Surrogate-model predictions

Within surrogate HSE06, a complex of one P atom in place of a host C atom and one Mn atom in an interstitial position at nearest-neighbour separation in cubic diamond (C) (remark: shallow levels aren't counted) is found to have a location of ε(0/-1) above the valence band edge of 5.23 eV. Nb replacing an Al atom beside Be substituting for Al in zinc-blende AlAs was studied in surrogate HSE06, where its defect-pair binding energy for Be_Al(-1) + Nb_Al(0) → Be_Al–Nb_Al(-1) equals 0.09 eV.